Machine-learning estimates, not calculations

compound  theory  remark  work of separation [J m⁻²]
cubic TiIr3(110) on top of monoclinic LaTaO4(001)  ML-estimated r2SCAN+rVV10  this method failed a lab check: work of separation  1.96
AgMg(110) on Ta-ended Ta2B(001) (CuAl2 structure)  ML-estimated r2SCAN+rVV10  this method has passed no lab check, and failed one on pairs that react  2.81
interface between Au(001) and TiB(210)  ML-estimated r2SCAN+rVV10  this method has passed no lab check, and failed one on pairs that react  3.22
cubic CoGa(110) on top of cubic HfIr3(100)  ML-estimated r2SCAN+rVV10  -  4.62
cubic ScRh3(111) on top of tetragonal NbIr(110)  ML-estimated r2SCAN+rVV10  -  4.94
Au(111) on Hf-ended SrHfO3(010) (orthorhombic perovskite structure)  ML-estimated r2SCAN+rVV10  this method failed a lab check: a work of adhesion's change between two substrates  1
tetragonal TaBO4(110) on top of orthorhombic AlGaN2(010) [wurtzite (10-10)]  ML-estimated r2SCAN+rVV10  -  0.97
orthorhombic Sc2S3(001) on top of trigonal CaMg2As2(0001)  ML-estimated r2SCAN+rVV10  -  0.79
cubic RuAl(110) on top of orthorhombic SrZrO3(010)  ML-estimated r2SCAN+rVV10  this method failed a lab check: work of separation  1.65
cubic Nb3Al2C(110) on top of tetragonal Hf3Si2(110)  ML-estimated r2SCAN+rVV10  -  4.45
interface between Cu3Au(111) and LiAlO2(100)  ML-estimated r2SCAN+rVV10  this method failed a lab check: a work of adhesion's change between two substrates  0.56
monoclinic Pt3Si(11-1) on top of tetragonal PbTiO3(100)  ML-estimated r2SCAN+rVV10  this method failed a lab check: work of separation  1.45
tetragonal NbAs(101) on top of trigonal Co2AlSi2(0001)  ML-estimated r2SCAN+rVV10  -  2.28
HfO2(100) [Pca21] on top of orthorhombic SrCaSn(100)  ML-estimated r2SCAN+rVV10  -  1.05
P4/mmm MnPt(101) on Fm-3m Ir(110)  ML-estimated r2SCAN+rVV10  -  4.5
cubic NbRh3(100) on top of orthorhombic Ag3Sn(001)  ML-estimated r2SCAN+rVV10  -  3.08
tetragonal TaRu(101) on top of cubic MgO(100)  ML-estimated r2SCAN+rVV10  this method failed a lab check: work of separation  1.73
interface between Sc(0001) and Mo-terminated Mo2B(001)  ML-estimated r2SCAN+rVV10  this method has passed no lab check, and failed one on pairs that react  4.15
monoclinic Sr2Ru3O10(100) on top of tetragonal ZrO2(101)  ML-estimated r2SCAN+rVV10  this method failed a lab check: work of separation  0.7
I4/mmm TiH2(101) on P4/nmm TaMoN(001)  ML-estimated r2SCAN+rVV10  -  1.51
orthorhombic CaZrO3(100) on top of cubic Si(100)  ML-estimated r2SCAN+rVV10  -  1.85
Pm-3m VTc(100) on Pnma GeS(100)  ML-estimated r2SCAN+rVV10  this method failed a lab check: work of separation  2.76
interface between Au(001) and S-terminated Ti2SC(0001)  ML-estimated r2SCAN+rVV10  this method has passed no lab check, and failed one on pairs that react  1.33
cubic TaC(100) on top of cubic PaAs(100)  ML-estimated r2SCAN+rVV10  -  1.67
cubic LaMg3(111) on top of orthorhombic IrGe(101)  ML-estimated r2SCAN+rVV10  -  3.03
Pbcn V2C(110) on I-42d SiO2(100)  ML-estimated r2SCAN+rVV10  this method failed a lab check: work of separation  3.28
cubic LaRh2(111) on top of cubic YMg(110)  ML-estimated r2SCAN+rVV10  -  2.38
Tl(0001) on LiGaO2(010) (β-NaFeO2 structure)  ML-estimated r2SCAN+rVV10  this method failed a lab check: a work of adhesion's change between two substrates  0.57
Pm-3m TbMg(100) on Fm-3m HoS(100)  ML-estimated r2SCAN+rVV10  -  1.94
interface between Mg(0001) and baddeleyite-type ZrO2(−111)  ML-estimated r2SCAN+rVV10  this method failed a lab check: a work of adhesion's change between two substrates  0.99
tetragonal SnO2(110) on top of 4H SiC(10-10)  ML-estimated r2SCAN+rVV10  -  2.44
P63/mmc Co(10-10) on Pnma CuSbS2(001)  ML-estimated r2SCAN+rVV10  this method failed a lab check: work of separation  1.99